formula & method & energy per unit interface area [J/m²] \\
\hline
GaP(110) with a Rh$_{3}$Te$_{2}$ overlayer & ML-r²SCAN & 0.3 \\
Rh3Te2 on 6H-SiC(0001) & ML-r²SCAN & 0.7 \\
BP(110) with a Rh$_{2}$Ge overlayer & ML-r²SCAN & 1.2 \\
SiGe(001) with a NbGe$_{2}$ overlayer & ML-r²SCAN & 1.2 \\
diamond(001) with a Pd$_{2}$Ga overlayer & ML-r²SCAN & 4.7 \\
CdS(0001) with an YC$_{2}$ overlayer & ML-r²SCAN & -1.6 \\
InAlAs$_{2}$(110) with a Be overlayer & ML-r²SCAN & 1.7 \\
PtSi on ZnO(000-1) & ML-r²SCAN & -0.3 \\
AlN(0001) with a Be$_{4}$B overlayer & ML-r²SCAN & 1.9 \\
ZnTe(001) with a La$_{3}$Sn$_{7}$ overlayer & ML-r²SCAN & -0.4 \\
β-Ga$_{2}$O$_{3}$(001) with a TiRh$_{3}$ overlayer & ML-r²SCAN & 0.8 \\
ScSe on GaSb(001) & ML-r²SCAN & 0.2 \\